Estimates for ideal, clean interfaces

1. P6422 TaSi2(0001) on P63/mmc Mo2GaC(0001): surrogate r²SCAN+rVV10 ideal work of separation (W_sep) 5.3 J/m^2
2. P63/mmc Zr(0001) on I4/mmm In(110): surrogate r²SCAN+rVV10 ideal work of separation (W_sep) 2.6 J/m^2
3. orthorhombic PtSi(101)/orthorhombic NbB(111) interface: surrogate r²SCAN+rVV10 ideal work of separation (W_sep) 3.6 J/m^2
4. AlB2-type YSi2(11-20)/hexagonal Tm(0001) interface: surrogate r²SCAN+rVV10 ideal work of separation (W_sep) 2.6 J/m^2
5. hexagonal LaGa2(10-11)/c-BN(110) interface: surrogate r²SCAN+rVV10 (remark: this method failed a lab check: work of separation) ideal work of separation (W_sep) 1 J/m^2
6. Fm-3m Al(110) on P63/mmc Zn(0001): surrogate r²SCAN+rVV10 ideal work of separation (W_sep) 1.4 J/m^2
7. orthorhombic YF3(010)/monoclinic ZrSe3(001) interface: surrogate r²SCAN+rVV10 ideal work of separation (W_sep) 0.2 J/m^2
8. orthorhombic SrSn(010)/hexagonal WSe2(0001) interface: surrogate r²SCAN+rVV10 (remark: this method failed a lab check: work of separation) ideal work of separation (W_sep) 0.7 J/m^2
9. TiSi2-type RuAl2(001)/tetragonal LaCuOSe(101) interface: surrogate r²SCAN+rVV10 ideal work of separation (W_sep) 1.5 J/m^2
10. cubic Pd3Sn(111)/hexagonal Tc(0001) interface: surrogate r²SCAN+rVV10 ideal work of separation (W_sep) 4.4 J/m^2
11. cubic TbHg(100)/rhombohedral RbErS2(10-14) interface: surrogate r²SCAN+rVV10 (remark: this method failed a lab check: work of separation) ideal work of separation (W_sep) 1.6 J/m^2
12. Fm-3m Rh2P(110) on R3m BaTiO3(11-20): surrogate r²SCAN+rVV10 (remark: this method failed a lab check: work of separation) ideal work of separation (W_sep) 1.2 J/m^2
13. I4/m Ga2Te5(100) on R-3m TlSbTe2(0001): surrogate r²SCAN+rVV10 ideal work of separation (W_sep) 0.3 J/m^2
14. hexagonal NiSb(0001)/orthorhombic Ag3Sn(100) interface: surrogate r²SCAN+rVV10 ideal work of separation (W_sep) 2.3 J/m^2
15. B2 VTc(110)/AuCu3-type TmIn3(110) interface: surrogate r²SCAN+rVV10 ideal work of separation (W_sep) 2.8 J/m^2
16. hexagonal ScTe(10-13)/cubic Ge(111) interface: surrogate r²SCAN+rVV10 (remark: this method failed a lab check: work of separation) ideal work of separation (W_sep) 1.9 J/m^2
17. MoSi2-type TaNi2(001)/hexagonal LaZn5(10-10) interface: surrogate r²SCAN+rVV10 ideal work of separation (W_sep) 3.5 J/m^2
18. trigonal SrMg2Sb2(0001)/orthorhombic BaCu2Se2(101) interface: surrogate r²SCAN+rVV10 ideal work of separation (W_sep) 0.8 J/m^2
19. kagome CoSn(10-10)/cubic ZrN(100) interface: surrogate r²SCAN+rVV10 ideal work of separation (W_sep) 2.4 J/m^2
20. bcc V(111)/tetragonal Sn(110) interface: surrogate r²SCAN+rVV10 ideal work of separation (W_sep) 3.3 J/m^2
21. V(110) on Si-ended Mo5Si3(110) (W5Si3 structure): surrogate r²SCAN+rVV10 (remark: this method has passed no lab check, and failed one on pairs that react) separation work 4.9 J/m^2
22. tetragonal Ca4Sb2O(001)/orthorhombic Ba2ZnAs2(010) interface: surrogate r²SCAN+rVV10 ideal work of separation (W_sep) 0.9 J/m^2
23. cubic La(110)/FeB-type ZrGe(010) interface: surrogate r²SCAN+rVV10 ideal work of separation (W_sep) 2.4 J/m^2
24. orthorhombic Ni2Ge(101)/hexagonal AuSn(10-10) interface: surrogate r²SCAN+rVV10 ideal work of separation (W_sep) 1.9 J/m^2